A fitted model's guesses for possibly hypothetical materials (not simulated directly):

| Compound | Space group | Case | Theory | Remark | Result |
|---|---|---|---|---|---|
| PrB₂C | R-3m, #166 | (01-12) facet | ML-PBEsol | - | surface energy 1.5 J/m2 |
| Ba₅InAl₉Se₂₀ | P1, #1 | - | ML-r²SCAN+rVV10 | - | formation energy -1.5 eV/atom |
| TaPt₃ on Ga₂AsP (001) | - | - | ML-r²SCAN with HSE06 band edges | this method failed a lab check | electron barrier 1.0 eV |
| GdPt₃Ge | P4mm, #99 | - | ML-r2SCAN | - | bulk modulus 162 GPa |
| CuInP₄ | F222, #22 | temperature: 300 | ML-r2SCAN | - | mean lattice thermal conductivity with one isotope of each element at 300 K by the Boltzmann equation in r2SCAN 5 W/(m K) |
| Ge₃P₄ | Pnma, #62 | (100) facet | ML-r2SCAN | - | ionization energy 5.4 eV |
| amorphous Ti38Cu48Mo14 | - | - | ML-r2SCAN | a learned potential made the glass | formation energy 0.1 eV/atom |
| Zn2BeN2 | P2/m | - | ML-r2SCAN | without LO-TO splitting | highest zone-center phonon frequency 953 cm-1 |
| Na₃P₁₁ | Pbcn, #60 | Na–P antisite pair, charge: 0 | ML-r2SCAN | - | energy to exchange two nearby atoms 2.0 eV |
| amorphous silicon barium lanthanum oxide (Si₀.₆₈Ba₀.₂₇La₀.₀₅O₁.₇₀₅) | - | - | ML-r²SCAN+rVV10 | a learned potential made the glass | formation energy -3.1 eV/atom |
| Ca4S3Cl2 | R-3m | - | ML-r²SCAN+rVV10 | - | shear modulus 23 GPa |
| HfMnN₂ | I4/m, #87 | - | ML-r2SCAN | - | formation energy -1.3 eV/atom |